Within ML-r2SCAN+rVV10, amorphous In49Hf46Ga5 oxide (remark: a learned potential made the glass) is found to have a tensile modulus of 123 GPa.